Sr2ZnN2(001) on CaPdF6(01-12) was studied in ML-r²SCAN+rVV10 (remark: this method failed a lab check), where its work of separation W_sep equals 2.36 J/m^2.
Mg33.5Hf13.7O37N15.9 glass was studied in ML-r²SCAN (remark: a learned potential made the glass), where its dielectric constant κ (static) equals 14.6.
Pt2ThO6 (P-31m) was studied in ML-HSE, where its predicted VBM–CBM gap equals 3.64 eV.
Within ML-r²SCAN, LaDyO2Cl2 (Cmcm) (at 300 K) is found to have a kL (no isotope scattering) of 4.3 W/m-K.
Within ML-r²SCAN+rVV10, Cu3Au(111) in contact with Si-terminated Ti3SiC2(0001) (remark: this method failed a lab check) is found to have a work of separation W_sep of 3.04 J/m^2.
Within an ML model of a dielectric-dependent hybrid + spin-orbit coupling, the junction between KTaO3 and SrSn0.75Zr0.25O3, pseudomorphic on Sr0.5Ca0.5HfO3(001) (remark: this method failed a lab check) is found to have a conduction-band edge of SrZr0.25Sn0.75O3 above that of KTaO3 of 1.25 eV.
monolayer SnS2 on Zn(0001) was studied in ML-r²SCAN+rVV10, where its unrelaxed work of separation W_sep equals 0.52 J/m^2.
Zr6C3N2 (C2/m) was studied in ML-r²SCAN, where its bulk elastic modulus equals 206 GPa.
Within ML-HSE, amorphous Ge67Al28La5 oxide (remark: a learned potential made the glass) is found to have a predicted bandgap with tail states of 4.78 eV.
Within ML-r²SCAN with HSE06 band edges, the ScPd3/AlGaN2(0001) interface (remark: this method failed a lab check) is found to have a Schottky barrier height for electrons of 2.18 eV.
Ir(001) on YVO4(110) (zircon structure) was studied in ML-r²SCAN+rVV10 with HSE06 band edges, where its Schottky barrier height for electrons equals 0.75 eV.
amorphous W74Zr15N11 was studied in ML-r²SCAN (remark: a learned potential made the glass), where its energy of formation from the elements equals 0.16 eV/atom.